Estimates from a network trained on simulations:

1. CaLa2Sn (P4/mmm): ML-DFT (r2SCAN) atomisation energy per atom 3.84 eV per atom
2. Ba2SiSe2S2 (P21/m): ML-hybrid DFT (HSE06) R (below E_g) 0.135
3. MoNd3K2O5F7 (P-1, #2): ML-r²SCAN shifted to the HSE06 gap birefringence Δn at long wavelengths 0.089
4. BeAgCu3Y (R3m, #160): ML-DFT (r2SCAN) atomisation energy per atom 3.88 eV per atom